# Machine-learning estimates for real and hypothetical materials (not calculations)

ML-r2SCAN+rVV10 run on tetragonal FeGa₃(111)/cubic InP(110) (remark: this method failed a lab check) finished: work of separation = 1.59 J/m²
ML-r2SCAN+rVV10 run on P-3m1 SrZn2P2(0001) on P-3m1 SrZn2As2(0001) (remark: this method failed a lab check) finished: work of separation = 1.03 J/m²
ML-r2SCAN+rVV10 run on hexagonal Ru(101̄1)/rhombohedral Ga₂O₃(011̄2) (remark: this method failed a lab check) finished: work of separation = 2.24 J/m²
ML-r2SCAN+rVV10 run on Pm-3m LuPd(110) on Fd-3m Ge(100) (remark: this method failed a lab check) finished: work of separation = 2.22 J/m²
ML-r2SCAN+rVV10 run on cubic Cu(110)/orthorhombic FeAs₂(010) (remark: this method failed a lab check) finished: work of separation = 2.15 J/m²
ML-r2SCAN+rVV10 run on rhombohedral PtCoO₂(0001)/trigonal CaMg₂N₂(101̄1) (remark: this method failed a lab check) finished: work of separation = 2.75 J/m²
ML-r2SCAN+rVV10 run on R-3m KLuS2(10-14) on I-42d AgInTe2(001) (remark: this method failed a lab check) finished: work of separation = 0.31 J/m²
ML-r2SCAN+rVV10 run on tetragonal CuAu(110)/TaN(101̄1) (P6̄2m) (remark: this method failed a lab check) finished: work of separation = 2.50 J/m²
ML-r2SCAN+rVV10 run on orthorhombic Y₃Ge₅(010)/monoclinic Co₂Al₉(001) (remark: this method failed a lab check) finished: work of separation = 2.19 J/m²
ML-r2SCAN+rVV10 run on cubic CdS(110)/monoclinic NbAs₂(201̄) (remark: this method failed a lab check) finished: work of separation = 0.81 J/m²
ML-r2SCAN+rVV10 run on tetragonal LaOCl(001)/cubic RuAl(110) (remark: this method failed a lab check) finished: work of separation = 0.70 J/m²
ML-r2SCAN+rVV10 run on tetragonal Pd₄Se(110)/monoclinic HfO₂(111) (remark: this method failed a lab check) finished: work of separation = 1.38 J/m²
ML-r2SCAN+rVV10 run on cubic ScPt₃(111)/tetragonal Cu₂CdGeTe₄(110) (remark: this method failed a lab check) finished: work of separation = 1.90 J/m²
ML-r2SCAN+rVV10 run on cubic PbSe(100)/rhombohedral Tl₂O(0001) (remark: this method failed a lab check) finished: work of separation = 0.39 J/m²
ML-r2SCAN+rVV10 run on orthorhombic Sr₂Ge(001)/monoclinic Nb₂O₅(100) (remark: this method failed a lab check) finished: work of separation = 1.39 J/m²
ML-r2SCAN+rVV10 run on Pm-3m TmAu(100) on P21/c HfO2(10-1) (remark: this method failed a lab check) finished: work of separation = 2.32 J/m²